Machine-learning estimates, not calculations

Crystal	Method	Remark	W$_{sep}$ [J m⁻²]
Fe(110) (Im-3m) on Ba$_{2}$ZnBi$_{2}$(010) (Ibam)	estimated r²SCAN+rVV10	this method failed a lab check: work of separation	1.51
YGe$_{3}$(021) (Cmcm) on Ni$_{3}$S$_{2}$(01-12) (R32)	estimated r²SCAN+rVV10	-	2.34
YSi(111) (Cmcm) on Pd(110) (Fm-3m)	estimated r²SCAN+rVV10	-	3.94
Nb$_{3}$Al$_{2}$C(100) (P4$_{1}$32) on SrMg$_{2}$N$_{2}$(10-11) (P-3m1)	estimated r²SCAN+rVV10	this method failed a lab check: work of separation	1.88
Pa(110) (I4/mmm) on BaGeO$_{3}$(001) (P2$_{1}$2$_{1}$2$_{1}$)	estimated r²SCAN+rVV10	this method failed a lab check: work of separation	1.38
K$_{2}$PdCl$_{6}$(111) (Fm-3m) on SiO$_{2}$(001) (P4$_{1}$2$_{1}$2)	estimated r²SCAN+rVV10	-	0.93
PdGa(110) (P2$_{1}$3) on SrCN$_{2}$(01-12) (R-3m)	estimated r²SCAN+rVV10	this method failed a lab check: work of separation	0.76
Sr(10-11) (P6$_{3}$/mmc) on LaSF(001) (P4/nmm)	estimated r²SCAN+rVV10	this method failed a lab check: work of separation	0.93
C2/c Cu6Sn5(110) on P4/mmm TiAl(101)	estimated r²SCAN+rVV10	-	2.7
Cu$_{3}$VSe$_{4}$(100) (P-43m) on Si(100) (Fd-3m)	estimated r²SCAN+rVV10	-	0.94
TiRu(111) (Pm-3m) on KInTe$_{2}$(100) (I4/mcm)	estimated r²SCAN+rVV10	this method failed a lab check: work of separation	2.38
TmIn$_{3}$(100) (Pm-3m) on LaCd(100) (Pm-3m)	estimated r²SCAN+rVV10	-	2.11
Ni$_{3}$Si(111) (Pm-3m) on La$_{2}$O$_{2}$S(0001) (P-3m1)	estimated r²SCAN+rVV10	this method failed a lab check: work of separation	1.44
Ir(110) (Fm-3m) on LiZn(111) (Fd-3m)	estimated r²SCAN+rVV10	-	3.92
In(101) (I4/mmm) on MgV$_{2}$O$_{6}$(001) (C2/m)	estimated r²SCAN+rVV10	this method failed a lab check: work of separation	0.39
Pd$_{2}$Ge(10-10) (P-62m) on PaN(100) (Fm-3m)	estimated r²SCAN+rVV10	-	3.14